* Al2AuKO4 (P-6m2, no. 187), evaluated at temperature T = 300 K: ML-r2SCAN wavenumber below which vibrational modes carry 90% of the heat current 382 cm⁻¹
* InF3 (Pnma), at 300 K: ML-r2SCAN wavenumber below which vibrational modes carry 90% of the heat current 194 cm⁻¹
* CdK4I6 (I-42d, no. 122), evaluated at temperature T = 300 K: ML-r²SCAN+rVV10 wavenumber below which vibrational modes carry 90% of the heat current 54.6 cm⁻¹
* AgMn2InS4 (I-42m), at 300 K: ML-r2SCAN wavenumber below which vibrational modes carry 90% of the heat current 103 cm⁻¹
* zinc gallium selenide (I-4, no. 82), evaluated at temperature T = 300 K: ML-r²SCAN+rVV10 wavenumber below which vibrational modes carry 90% of the heat current 79 cm⁻¹
* Fe3Ga2InF18 (P-1, no. 2), evaluated at temperature T = 300 K: ML-r2SCAN wavenumber below which vibrational modes carry 90% of the heat current 205 cm⁻¹
* Zn3LaAs3 (R-3, no. 148), evaluated at temperature T = 300 K: ML-r²SCAN+rVV10 wavenumber below which vibrational modes carry 90% of the heat current 91 cm⁻¹
* MgSi11As8 (P312), at 300 K: ML-r2SCAN wavenumber below which vibrational modes carry 90% of the heat current 126 cm⁻¹
* NaYSeS (P2_1, no. 4), evaluated at temperature T = 300 K: ML-r2SCAN wavenumber below which vibrational modes carry 90% of the heat current 136 cm⁻¹
* CoCdB2O5 (P-1, no. 2), evaluated at temperature T = 300 K: ML-r²SCAN+U wavenumber below which vibrational modes carry 90% of the heat current 200 cm⁻¹
* BaGeTe2 (Pnn2, no. 34), evaluated at temperature T = 300 K: ML-r²SCAN+rVV10 wavenumber below which vibrational modes carry 90% of the heat current 79 cm⁻¹
* K3Co2SbO6 (C2/m), at 300 K: ML-r²SCAN+U wavenumber below which vibrational modes carry 90% of the heat current 194 cm⁻¹
* Fe2MgCaO5 (Cmcm, no. 63), evaluated at temperature T = 300 K: ML-r²SCAN+rVV10 wavenumber below which vibrational modes carry 90% of the heat current 286 cm⁻¹
* Ca3Ag2F8 (P1, no. 1), evaluated at temperature T = 300 K: ML-r2SCAN wavenumber below which vibrational modes carry 90% of the heat current 241 cm⁻¹
* Sr6Ca2U3TaN12 (C2/m), at 300 K: ML-r2SCAN wavenumber below which vibrational modes carry 90% of the heat current 152 cm⁻¹
* Cu4Rb3NaTe2O12 (C2/m, no. 12), evaluated at temperature T = 300 K: ML-r2SCAN wavenumber below which vibrational modes carry 90% of the heat current 254 cm⁻¹